- amorphous Ga16.1Sn11.5In7.3Zn3.5O61.6: ML-DFT-r2SCAN (remark: a learned potential made the glass) zero-frequency dielectric constant 13.8
- amorphous Si16.9Ta11.3Mg3.6Sr1.3O66.9: an ML model of a learned potential ρ 4.24 g/cc